CoMgNiF6 (P-31c) by ML-r2SCAN+U => DOS-weighted average phonon frequency ω$_{av}$ 299 cm⁻¹
Cd2 O6 Rh1 Zr1 (P2$_{1}$/c, monoclinic) by ML-r2SCAN => DOS-weighted average phonon frequency ω$_{av}$ 312 cm⁻¹
C$_{3}$SbH$_{9}$ (P$\bar{1}$, triclinic) by ML-r2SCAN+rVV10 => DOS-weighted average phonon frequency ω$_{av}$ 1122 cm⁻¹
BaGeWO6 (P312) by ML-r2SCAN => DOS-weighted average phonon frequency ω$_{av}$ 368 cm⁻¹
Rb2 Se3 Ti1 (Cmce, orthorhombic) by ML-r2SCAN+U => DOS-weighted average phonon frequency ω$_{av}$ 125 cm⁻¹
Ca1 F6 Sr1 Zn1 (P$\bar{3}$1c, trigonal) by ML-r2SCAN+U => DOS-weighted average phonon frequency ω$_{av}$ 233 cm⁻¹
SrP$_{2}$O$_{6}$ (strontium metaphosphate) (P$\bar{3}$1m, trigonal) by ML-r2SCAN => DOS-weighted average phonon frequency ω$_{av}$ 517 cm⁻¹
BaLa2In2O7 (P42/mnm) by ML-r2SCAN => DOS-weighted average phonon frequency ω$_{av}$ 262 cm⁻¹
Pt$_{2}$S$_{3}$ (platinum sesquisulfide) (R$\bar{3}$m, rhombohedral) by ML-r2SCAN => DOS-weighted average phonon frequency ω$_{av}$ 234 cm⁻¹
LiI·H$_{2}$O (Pmma, orthorhombic) by ML-r2SCAN => DOS-weighted average phonon frequency ω$_{av}$ 767 cm⁻¹
Na1 O4 Sr1 V1 (Cmcm, orthorhombic) by ML-r2SCAN => DOS-weighted average phonon frequency ω$_{av}$ 339 cm⁻¹
LiMnAsO4 (Pnma) by ML-r2SCAN+U => DOS-weighted average phonon frequency ω$_{av}$ 369 cm⁻¹